Task: estimate the ML-DFT-r2SCAN result for WNbZr in Imma, #74.
Answer: formation enthalpy -0.02 eV atom⁻¹

Q: What does ML-r2SCAN+U give for YLiP$_2$O$_8$ in P4/mnc, #128?
A: The hole mass is 4.2 m₀.

Task: estimate the ML-DFT-r2SCAN result for rock-salt CrAs.
Answer: average linear thermal expansivity at T = 300 K 11.1 10⁻⁶/K

Task: estimate the ML model of a learned potential result for amorphous Mg$_{0.78}$Ti$_{0.22}$O$_{0.89}$N$_{0.22}$.
Answer: dens. 3.31 g cm⁻³